Machine-learning estimates for materials that may not exist (not calculations)

According to ML-r²SCAN, a V_Fe^× center in Fe13Zr3 (Pm-3m) (in the iron-rich limit) has an E_form of 1.6 eV.
According to ML-GGA-PBEsol, Ga2Ti (I41/amd) has a ΔH_f of -0.5 eV per atom.
According to ML-r2SCAN+rVV10, Cd4I6O (P63mc) has a bulk modulus of 24 GPa.
According to ML-r2SCAN with HSE06 band edges, a F_Se center in Mg2S4SeZn3 (I-4m2) (at the allowed chemical potentials that minimize its formation energy) (remark: further charges may be stable) has a ΔH_f (E_F = E_VBM + E_g/2) of 1.1 eV.
According to ML-r2SCAN+rVV10 with HSE06 band edges, an Au_Sr center in Au2Se2Sr (I41/amd) (at the allowed chemical potentials that minimize its formation energy) (remark: further charges may be stable) has a ΔH_f (E_F = E_VBM + E_g/2) of 0.6 eV.
According to ML-r2SCAN with HSE06's shift, amorphous Ga23Se47S30 (remark: a learned potential made the glass; this method failed a lab check) has a predicted Tauc gap of 1.4 eV.
According to ML-r²SCAN, GaLaRu (Pnma) has an intraband plasma frequency of 3.0 eV.
At the ML-r2SCAN+rVV10 level, tetragonal MnPd (001) on an orthorhombic OsP2 (101) substrate (remark: this method failed a lab check) shows a work per unit area to separate the interface into two free surfaces of 3.5 J/m^2.